Learned estimates of DFT results (not first-principles results).

Formula, Symmetry, Functional, Remark, Maximum zone-center phonon frequency (no LO-TO splitting) [cm^-1]
Ti3N2, "R-3m, no. 166", ML-r2SCAN, without LO-TO splitting, 609
RhMgBa, "P4/mbm, no. 127", ML-r2SCAN, without LO-TO splitting, 252